Formula	Space group	System	Functional	Remark	Result
BaSm2PtO5	#127	F substituting for O, at the defect's most favorable μ limit	ML-r2SCAN with HSE06 band edges	further charges may be stable	formation energy ΔEf with the Fermi level at the center of the bandgap 1.2 eV
orthoenstatite-type MgGeO3	-	F substituting for O, at the defect's most favorable μ limit	ML-r2SCAN with HSE06 band edges	further charges may be stable	formation energy ΔEf with the Fermi level at the center of the bandgap 0.3 eV
Y6NpO12	R-3	Ho on Y's site, in the growth that favours it most	ML-r2SCAN with HSE06 band edges	further charges may be stable	formation energy ΔEf with the Fermi level at the center of the bandgap 0.1 eV
Ga2AlS4	#166	Ga vacancy, at the defect's most favorable μ limit	ML-r2SCAN+rVV10 with HSE06 band edges	further charges may be stable	formation energy ΔEf with the Fermi level at the center of the bandgap 1.0 eV
Al2Si2O7	#15	Si vacancy, at the defect's most favorable μ limit	ML-r2SCAN with HSE06 band edges	further charges may be stable	formation energy ΔEf with the Fermi level at the center of the bandgap 6.5 eV
BaPd2S4	#11	F substituting for S, at the defect's most favorable μ limit	ML-r2SCAN with HSE06 band edges	further charges may be stable	formation energy ΔEf with the Fermi level at the center of the bandgap 1.6 eV
Sr4Ga2O7	#14	Sr vacancy, at the defect's most favorable μ limit	ML-r2SCAN with HSE06 band edges	further charges may be stable	formation energy ΔEf with the Fermi level at the center of the bandgap 1.0 eV
LaAlZnB6N8	#8	Al vacancy, at the defect's most favorable μ limit	ML-r2SCAN with HSE06 band edges	further charges may be stable	formation energy ΔEf with the Fermi level at the center of the bandgap 3.5 eV
Zn6Ga11Al3Ge6N26	P3	S on N's site	an ML model of the study of a defect (r2SCAN, against HSE06's band edges)	further charges may be stable	E_f(defect) at EF = (EV + EC)/2 for the most favorable chemical potentials 1.4 eV
PbMg8Hg3S12	P1	interstitial Ga, in the growth that favours it most	ML-r2SCAN+rVV10 with HSE06 band edges	further charges may be stable	formation energy ΔEf with the Fermi level at the center of the bandgap 1.9 eV
Ca2SiSe4	Pnma	Co on Ca's site, in the growth that favours it most	ML-r2SCAN+rVV10 with HSE06 band edges	further charges may be stable	formation energy ΔEf with the Fermi level at the center of the bandgap 0.7 eV
Ca2Al2Se5	#164	Al interstitial, at the defect's most favorable μ limit	ML-r2SCAN+rVV10 with HSE06 band edges	further charges may be stable	formation energy ΔEf with the Fermi level at the center of the bandgap 0.7 eV
LiSiBS4	#82	Al substituting for Li, at the defect's most favorable μ limit	ML-r2SCAN+rVV10 with HSE06 band edges	further charges may be stable	formation energy ΔEf with the Fermi level at the center of the bandgap 2.2 eV
Ag2CdSnSeS3	Cm	Pd on Ag's site, in the growth that favours it most	ML-r2SCAN+rVV10 with HSE06 band edges	further charges may be stable	formation energy ΔEf with the Fermi level at the center of the bandgap 1.2 eV
LaCO	C2/m	O vacancy, in the growth that favours it most	ML-r2SCAN with HSE06 band edges	further charges may be stable	formation energy ΔEf with the Fermi level at the center of the bandgap -1.4 eV
Sb3P3PtSe3S8	#14	H interstitial defect, at the defect's most favorable μ limit	ML-r2SCAN with HSE06 band edges	further charges may be stable	formation energy ΔEf with the Fermi level at the center of the bandgap 1.1 eV
In7GaP8	F-43m	interstitial H	an ML model of the study of a defect (r2SCAN+rVV10, against HSE06's band edges)	further charges may be stable	E_f(defect) at EF = (EV + EC)/2 for the most favorable chemical potentials 1.5 eV
Cs2GeS3	P-1	Ge vacancy, in the growth that favours it most	ML-r2SCAN+rVV10 with HSE06 band edges	further charges may be stable	formation energy ΔEf with the Fermi level at the center of the bandgap 1.0 eV
YScO3	#73	F substituting for O, at the defect's most favorable μ limit	ML-r2SCAN with HSE06 band edges	further charges may be stable	formation energy ΔEf with the Fermi level at the center of the bandgap -1.5 eV
BaBi2B4O10	#14	Ru substituting for B, at the defect's most favorable μ limit	ML-r2SCAN with HSE06 band edges	further charges may be stable	formation energy ΔEf with the Fermi level at the center of the bandgap 2.1 eV
Sc2Se3	C2/m	Sc vacancy, in the growth that favours it most	ML-r2SCAN with HSE06 band edges	further charges may be stable	formation energy ΔEf with the Fermi level at the center of the bandgap 1.2 eV
In5P3Te3	#17	P vacancy, at the defect's most favorable μ limit	ML-r2SCAN+rVV10 with HSE06 band edges	further charges may be stable	formation energy ΔEf with the Fermi level at the center of the bandgap 1.9 eV
BN	#160	H interstitial defect	an ML model of the study of a defect (r2SCAN+rVV10, against HSE06's band edges)	further charges may be stable	E_f(defect) at EF = (EV + EC)/2 for the most favorable chemical potentials 3.2 eV
La3RhO6	#148	Rh vacancy	an ML model of the study of a defect (r2SCAN, against HSE06's band edges, with one trapped carrier's self-interaction removed)	further charges may be stable	E_f(defect) at EF = (EV + EC)/2 for the most favorable chemical potentials -0.3 eV